Machine-learning estimates, not calculations

* Nb2C (01−11) covered by RuAl (110): surrogate r²SCAN+rVV10 (remark: this method has passed no lab check, and failed one on pairs that react) work of separation 4.2 J m⁻²
* cubic YPd3 (110) grown on cubic BP (110): surrogate r²SCAN+rVV10 (remark: this method failed a lab check: work of separation) work of separation 2.7 J m⁻²